Estimates, from a fitted model

For each compound: ML-estimated forbidden gap [eV]; ML-estimated melting point T_m [K]
GaAs0.14N0.86: 2.25 1943
LiGd(IO3)4: 4.41 867
Zn0.9Sr0.1O: 3.19 1863
Na2O0.3Se0.7: 2.21 1192
CsBr0.9Cl0.1: 7.00 889
SiHgN2: 2.58 1416
Te(SnSe2)2: 1.21 861
RbHoW3O8: 1.17 1888